Surrogate-model predictions

[ML-r2SCAN+rVV10] BaWO4(101) [I4_1/a] deposited on BN(110) [F-43m]: separation work = 0.36 J m⁻²
[ML-r2SCAN+rVV10] α-cristobalite-structured SiO2(111) covered by Fe(110) (remark: this method failed a lab check: a work of adhesion's change between two substrates): ideal work of separation (W_sep) = 1.21 J m⁻²